Q: What does ML-HSE06+SOC give for the Al0.3125In0.6875As/In0.125Al0.875As0.4375Sb0.5625 interface, (001) orientation, at the in-plane lattice constant of In0.8125Al0.1875P (remark: this method failed a lab check)?
A: The electron barrier from the first layer into the second is 0.55 eV.

Q: What does ML-r2SCAN+rVV10 with HSE06 band edges give for cubic Rb2PbCl6(110) on top of pyrochlore Lu2Sn2O7(110)?
A: The valence offset (film less substrate) is -0.93 eV.

Q: What does ML-r2SCAN with HSE06 band edges give for P on the S site in copper silver sulfide [Pnma, no. 62] (remark: further charges may be stable)?
A: The transition level above valence band (0/-1) is 0.17 eV.

Task: estimate the ML-DD-RSH-CAM result for Li on Zn's site in Zn2TeSe [P-4m2] (remark: further charges may be stable).
Answer: transition level above valence band (0/-1) 0.05 eV

Task: estimate the ML-HSE06+SOC result for GaAs0.9375P0.0625/Al0.25Ga0.75P0.6875Sb0.3125 on GaAs(001) (remark: this method failed a lab check).
Answer: electron barrier from the first layer into the second 0.23 eV

Task: estimate the ML-r²SCAN result for the (001) surface plane of In2MnSc3 [Pmna, no. 53].
Answer: work function 3.74 eV

Q: What does ML-r²SCAN give for Ba4La3SnBiRh [P-1]?
A: The shear modulus is 12.0 GPa.

Task: estimate the ML-r2SCAN+rVV10 result for glassy silicon boron oxynitride (B/(Si+B) = 0.24, N/(N+O) = 0.69) (remark: a learned potential made the glass).
Answer: Young's modulus 183 GPa